Surrogate-model predictions for real and hypothetical materials.

Compound  Functional  Interfacial energy γ [J m⁻²]
GaAs(110)–YC2 interface  ML-r²SCAN  -0.22
CdTe(001)–CoSi interface  ML-r²SCAN  1.80